Estimates, from a fitted model

Columns: ML-estimated bandgap [eV]; ML-estimated enthalpy of formation ΔH_f [eV/atom]; ML-estimated thermal conductivity [W/(m K)]; ML-estimated melting point [kelvin]
Mn24In8Ir6S21 (No. 157), 1.44 -0.68 2.38 1322
Cs6Ta3Ag3PdSe13, 1.76 -0.99 0.498 1085
Li2MnSe2O6, 4.10 -1.62 1.67 940
Nd2Ti2S7 (No. 227), 0.74 -1.89 0.80 1572
CaB12 (calcium dodecaboride), 0.91 -0.27 40.6 2261
Na2MgI4, 4.63 -1.39 0.65 705
Eu0.5Fe1.5O3, 1.80 -2.15 4.67 1754
TlInTe1.9788S0.0612, 0.77 -0.40 0.418 1006